ZnBeS2 (space group R3m), sulfur interstitial migration, path: the easiest
functional: ML-HSE06 on a learned potential's paths
E_mig: 0.36 eV

GaAsP (P fraction 0.125)/InAs0.5N0.1875Sb0.3125 heterojunction on GaAs(001)
functional: ML-HSE06 with spin–orbit coupling
remark: this method failed a lab check
conduction band discontinuity ΔEc (positive if higher in InAs0.5N0.1875Sb0.3125): -0.60 eV

BPH4 (space group Amm2)
functional: ML-r2SCAN+rVV10
mean κ_lat at room temperature with no phonon–isotope scattering (r2SCAN phonon BTE): 6.0 W/mK

amorphous Al2Sb2Se5S
functional: ML-r2SCAN+rVV10
remark: a learned potential made the glass
formation energy: -0.57 eV/atom

CdBaF4 (space group P4/mmm)
functional: ML-r2SCAN meta-GGA
hole eff. mass: 3.4 m_e

CaMg2Bi2 (0001) covered by SrCl2 (110)
functional: ML-r2SCAN+rVV10 with HSE06 band edges
valence band discontinuity ΔEv (positive if higher in SrCl2): -5.29 eV

Mg3FeCo2Ge9 (space group Cmcm), Co and Ge on each other's sites, charge: 0
functional: ML-r2SCAN meta-GGA
antisite pair formation energy (nearby sites): 1.52 eV

Pd7InP2 (space group I4/mmm)
functional: ML-r2SCAN meta-GGA
bulk modulus: 168 GPa